Estimated by a model fitted to DFT

formula	theory	remark	result
Fm-3m TiC(100) on I4/mmm NbPd3(101)	surrogate r²SCAN+rVV10	-	work of separation per unit area 3.11 J/m2
Fm-3m YB12(100) on I-42m Cu2ZnGeS4(001)	surrogate r²SCAN+rVV10	this method failed a lab check: work of separation	work of separation per unit area 1.47 J/m2
film of MoN (10-11) on ZnAs (010)	surrogate r²SCAN+rVV10	this method failed a lab check: work of separation	work of separation per unit area 2.03 J/m2
film of bcc W (100) on WS2 (0001)	surrogate r²SCAN+rVV10	this method failed a lab check: work of separation	work of separation per unit area 1.7 J/m2
Ni(111) on N-ended Ta2N(0001) (ε-Fe2N structure)	surrogate r²SCAN+rVV10	this method has passed no lab check, and failed one on pairs that react	interface separation energy 3.09 J/m2
film of Ag (111) on Si2CN4 (100)	surrogate r²SCAN+rVV10	this method failed a lab check: work of separation	work of separation per unit area 0.86 J/m2
film of Mo (110) on Ta2N (0001)	surrogate r²SCAN+rVV10	-	work of separation per unit area 6.23 J/m2
film of NbAs2 (20-1) on Bi (0001)	surrogate r²SCAN+rVV10	-	work of separation per unit area 0.77 J/m2
R-3m Ti5Al2C3(0001) on I4/mmm WSi2(110)	surrogate r²SCAN+rVV10	-	work of separation per unit area 4.83 J/m2
film of YP (100) on Ta (111)	surrogate r²SCAN+rVV10	-	work of separation per unit area 2.55 J/m2
film of AlInAs2 (100) [zincblende (110)] on SiO2 (100) [I-42d]	surrogate r²SCAN+rVV10	-	work of separation per unit area 1.61 J/m2
film of PtF4 (110) on TaVO5 (100)	surrogate r²SCAN+rVV10	-	work of separation per unit area 1.51 J/m2
Fm-3m Pb(110) on Pmc21 ScAlN2(100) [wurtzite (11-20)]	surrogate r²SCAN+rVV10	this method failed a lab check: work of separation	work of separation per unit area 0.87 J/m2
film of Nb3Te (100) on Ni3Sn4 (100)	surrogate r²SCAN+rVV10	-	work of separation per unit area 3.56 J/m2
film of Re (0001) on BiF3 (101)	surrogate r²SCAN+rVV10	this method failed a lab check: work of separation	work of separation per unit area 1.02 J/m2
film of PtSn (10-10) on CaZnF4 (101)	surrogate r²SCAN+rVV10	this method failed a lab check: work of separation	work of separation per unit area 0.76 J/m2